According to ML-HSE06 + spin-orbit coupling, the junction between Al0.125Ga0.875As0.9375P0.0625 and MgS on GaAs(110) (remark: this method failed a lab check) has a valence band lineup (first layer measured from the second layer) of 2.52 eV.

At the ML-r2SCAN level, LiGaH3 [C2/m] shows an effective mass (holes) of 1.00 m₀.

At the ML-HSE06 level, indium at the silicon position (InSi) in Cu2CdSiSe2S2 [C2, monoclinic] (remark: further charges may be stable) shows a (0/-1) thermodynamic transition level above the valence band edge of 0.10 eV.

According to ML-HSE06, DyCuSSe [P4/nmm, tetragonal] has an electronic contribution to the dielectric constant of 7.68.

According to ML-HSE06, Rb2NaAlF6 [Fm-3m, cubic] has a predicted band gap E_g of 9.63 eV.

At the ML-r2SCAN level, the (10-12) surface of Zr2AlN [P63/mmc] shows a DFT-r2SCAN adsorption energy of atomic hydrogen of -1.37 eV.

At the ML-r²SCAN+rVV10 level, hexagonal AuSn(0001) on an orthorhombic BaTiO3(100) substrate (remark: this method failed a lab check) shows a work of separation (WoS) of 0.93 J/m².

According to ML-r2SCAN, the Fe5Si3/c-BN(001) interface has a specific interfacial energy of 4.41 J/m².

According to ML-PBEsol, Hf2Sc2Ta5N7 [Pm, monoclinic] has an incompressibility of 278 GPa.

According to ML-r²SCAN+rVV10, monolayer BiOI on 1T-TaSe2 has an unrelaxed work of separation W_sep of 0.24 J/m².

According to ML-r²SCAN+rVV10, amorphous Pb57Cu43 oxide (remark: a learned potential made the glass) has a formation energy of -1.14 eV per atom.

At the ML-r²SCAN+rVV10 level, C4H10ClNO3 [P21, monoclinic] shows a conduction-band effective mass of 4.7 m₀.

At the ML-r2SCAN level, the (101) surface plane of TlHoW2O8 [P-421m, tetragonal] (from the bulk band edges) (remark: 4f levels left out) shows an ionization energy of 7.09 eV.

According to ML-r2SCAN, C11H13NO4 [P-1, triclinic] (remark: without LO-TO splitting) has a top zone-centre optical mode of 3246 1/cm.

At the ML-r²SCAN+rVV10 level, ordered Sr0.25Ca0.75MnBeAs2 [P21/c, monoclinic] (temperature: 300) shows a mean κ_lat at 300 K with no phonon–isotope scattering (r2SCAN phonon BTE) of 3.6 W/m-K.

According to ML-r2SCAN, Sc3Zr2Co2 [C2/m, monoclinic] has an enthalpy of formation of -0.10 eV per atom.

At the ML-HSE06 + spin-orbit coupling level, the junction between Si and Zn0.875Mg0.125Se on In0.3125Ga0.6875P(110) (remark: this method failed a lab check) shows a conduction band lineup (second layer measured from the first layer) of 0.30 eV.

At the ML-r2SCAN level, ScMn6Sn7 [P-3, trigonal] shows an enthalpy of formation of -0.10 eV per atom.

At the ML-r²SCAN+rVV10 level, amorphous Sb57Si6Ge9Te28 (remark: a learned potential made the glass) shows a formation energy of 0.09 eV per atom.

At the ML-r2SCAN level, Ca3BePa2N6 [Cm] shows an enthalpy of formation of -1.55 eV per atom.

According to ML-r²SCAN+rVV10 on a learned potential's paths, Cs_i diffusion in CsLaS2 [P63/mmc, hexagonal] (ion charge: 1, path: the easiest) has an E_m of 0.22 eV.

At the ML-HSE06 + spin-orbit coupling level, the junction between In0.0625Al0.625Ga0.3125N and Mg0.375Zn0.625O on In0.125Al0.75Ga0.125N(0001) (remark: this method failed a lab check) shows a conduction band lineup (second layer measured from the first layer) of -0.40 eV.

At the ML-r2SCAN level, NaSrYH6 [P-6, hexagonal] (remark: without LO-TO splitting) shows a top zone-centre optical mode of 1268 1/cm.

At the ML-r2SCAN level, the (10-10) surface of Ca2Pd12As7 [P-3] shows a surface energy σ of 0.87 J/m².

At the ML-r²SCAN+rVV10 level, the (I_Na + Na_I) defect complex in NaTl5I6 [C2/m, monoclinic] (charge: 0) shows a formation energy of a close antisite pair of 2.49 eV.

At the ML-r2SCAN level, ZrO2 with a Zr3Nb overlayer (remark: a learned potential made the glass; this method failed a lab check) shows an effective work function of the metal on the dielectric of 3.73 eV.

According to ML-r²SCAN+rVV10, the (0001) surface plane of MoPt3P5 [P-3m1, trigonal] has a work function Φ of 5.11 eV.

At the ML-HSE06 level, Y2MnRuO6 [C2/m, monoclinic] shows an electronic contribution to the dielectric constant of 5.45.

According to ML-r²SCAN+rVV10, Sc3InN [Pm-3m] has a modulus of rigidity of 95 GPa.

At the ML-r2SCAN level, HoCuS2 [P21/c] shows an effective mass (holes) of 0.77 m₀.

At the ML-r²SCAN+rVV10 level, cubic Li2S(110) on an orthorhombic MoP2(021) substrate (remark: this method failed a lab check) shows a work of separation (WoS) of 0.74 J/m².

At the ML-r2SCAN level, the (221) surface plane of MgPdO3 [Cmcm, orthorhombic] shows a surface energy σ of 1.62 J/m².